Estimates from a network trained on simulations (not calculations):

amorphous Hf52W24La12Ti12 oxide by ML-r2SCAN+rVV10 (remark: a learned potential made the glass) → mass per unit volume 7.42 g/cc